Properties predicted by machine learning (not calculations)

formula  symmetry  functional  estimated bandgap [eV]
tetragonal Sc5ZnCo4  P4/mmm  ML-r2SCAN meta-GGA  0.00
rhombohedral Zr3Ni8Cu  R3m  ML-r2SCAN meta-GGA  0.00
tetragonal YAl7SiAgAu2  P4/nmm  ML-r2SCAN meta-GGA  0.00
SrNbO3  Pm-3m  ML-r²SCANh  0.00
trigonal Zr4Cr2Bi4N3  P-3  ML-r2SCAN meta-GGA  0.00
Cu6Ga8Si  P-31m  ML-r2SCAN meta-GGA  0.00
Y3GaS2  Cmcm  ML-r²SCAN+rVV10  0.00
RbK3Ag2Bi2  Pm  ML-r²SCAN+rVV10  1.19